Learned estimates of DFT results for real and hypothetical materials:

We ran ML-DFT (r2SCAN) on Sc3In (Pm-3m) and found that its colour CIELAB (L*) is 77.0.